Nb13H22N2O2 in P-1
functional: ML-r2SCAN+rVV10
predicted E_gap: 0.00 eV

CsCrP2Se4S3 in C2
functional: ML-r2SCAN+rVV10
shear modulus: 9.9 GPa

amorphous Co74Ba19Si7
functional: ML-r2SCAN
remark: a learned potential made the glass; the modulus is about 15% above a fully relaxed glass's
tensile modulus: 57 GPa

ScSn3 in Pm-3m, (111) surface
functional: ML-RPBE
nitrogen adsorption energy calculated with the RPBE functional: 0.46 eV

indium(II) selenide (InSe) in C2/m, N atom occupying a Se lattice site
functional: ML-HSE06
remark: further charges may be stable
transition level ε(0/−) measured from the VBM: 0.29 eV

K4RuO4 in I4/m, (101) surface
functional: ML-r2SCAN
surface energy σ: 0.36 J/m2

β-AlGaO3/β-Al1.5Ga0.5O3, pseudomorphic on β-Ga2O3(001)
functional: an ML model of a dielectric-dependent hybrid with spin–orbit coupling
remark: this method failed a lab check
CBM of β-Al1.5Ga0.5O3 relative to β-AlGaO3: 0.37 eV

LuCrMoO6 in P-1
functional: ML-r2SCAN+U
E_form: -2.68 eV/atom

amorphous La35Nb30In18Sn17 oxide
functional: ML-r2SCAN+rVV10
remark: a learned potential made the glass
tensile modulus: 89 GPa

Ca4SnBi2 in C2/m, migration of the Bi interstitial, path: the easiest
functional: ML-r2SCAN+rVV10 on a learned potential's paths
activation energy for migration: 0.58 eV

Sc4Mn2Ga4Si7 in I4/mmm
functional: ML-r2SCAN
predicted E_gap: 0.00 eV

amorphous SiO2/HfO2 stack with an oxide layer whose cations are 75% scandium and 25% promethium
functional: ML-r2SCAN
remark: a learned potential made the glass; this method failed a lab check; the HfO2 is largely crystalline
ΔVT: -0.244 V

Sr3Se2S in P-3m1
functional: ML-HSE06
electronic contribution to the dielectric constant: 4.52

MgAuScO3 in R-3m, (11-20) surface
functional: ML-r2SCAN
ionisation energy: 4.67 eV

monolayer MoTe2 on Pb(111)
functional: ML-r2SCAN+rVV10 with HSE06 band edges
remark: this method failed a lab check
n-type SBH: 0.44 eV

Sn5W8O22 in P6_3/m, Co interstitial, under the most favorable growth conditions for the defect
functional: ML-r2SCAN with HSE06 band edges
remark: further charges may be stable
ΔHf (EF = E_VBM + Eg/2): 1.01 eV

Hf2PbAl in Cmce
functional: ML-r2SCAN, quasi-harmonic to first order
mean linear thermal expansion coefficient at 300 K from r2SCAN: 9.6 10⁻⁶/K

glassy 87WO3·13Ta2O5
functional: ML-r2SCAN+rVV10
remark: a learned potential made the glass
mass per unit volume: 5.70 g/cm3

Al6RuSb2 in P-62m
functional: ML-r2SCAN
E_form: -0.13 eV/atom

amorphous Al17Te66Ge17
functional: an ML model of a learned potential
density (d): 5.03 g/cm3

Sr3Rh7Si4 in C2/m
functional: ML-r2SCAN
incompressibility: 128 GPa

LaPS4 bilayer
functional: ML-r2SCAN+rVV10
remark: this method failed a lab check
interfacial work of separation: 0.241 J/m2

In0.625Ga0.375P/Al0.875In0.125As0.9375P0.0625 on GaAs(001)
functional: ML-HSE06 with spin–orbit coupling
remark: this method failed a lab check
VBM of In0.625Ga0.375P relative to Al0.875In0.125As0.9375P0.0625: 0.02 eV

Ti2Ta3W in P-1
functional: ML-r2SCAN
predicted E_gap: 0.00 eV

Pd5OsP in P4/mmm, (001) surface
functional: ML-r2SCAN
surface energy σ: 1.31 J/m2

SrSc2Rh3 in P6_3mc, (10-10) surface
functional: ML-r2SCAN
work function: 2.70 eV

SrInON in P2_1/c, (001) surface, from the bulk band edges
functional: ML-r2SCAN
ionisation energy: 4.39 eV

Mg2Hf3N5 in R-3m
functional: ML-r2SCAN
predicted E_gap: 0.00 eV

glassy 69.5Al2O3·30.5SiO2
functional: ML-r2SCAN with HSE06's shift
remark: a learned potential made the glass; this method failed a lab check
predicted Tauc gap energy ET: 5.79 eV

K14In4O13 in P21/c
functional: ML-r2SCAN
orientation-averaged linear expansion coefficient α(300 K): 20.2 10⁻⁶/K

In0.375Al0.0625Ga0.5625As0.1875P0.0625Sb0.75/In0.5625Ga0.4375As, pseudomorphic on InP(001)
functional: ML-HSE06 with spin–orbit coupling
remark: this method failed a lab check
CBM of In0.5625Ga0.4375As relative to In0.375Al0.0625Ga0.5625As0.1875P0.0625Sb0.75: -0.61 eV

glassy 62.3TiO2·19.8Al2O3·12MgO·6ZnO
functional: ML-r2SCAN+rVV10
remark: a learned potential made the glass
per-atom formation energy: -3.20 eV/atom